Compound	Symmetry	Theory	Formation energy [eV per atom]
Ti2O2(CN2)	C2/m	ML-r2SCAN meta-GGA	-1.8